# Properties predicted by machine learning for real and hypothetical materials (not simulated directly)

We ran ML-r²SCAN on orthorhombic ZnSrInSn in Cmc2₁, No. 36 and found that its perceptual lightness L* is 81.7.
We ran ML-r2SCAN+rVV10 on the (101) surface of Ba3Hf2S7 in I4/mmm (from the bulk band edges) and found that its EA is 3.88 eV.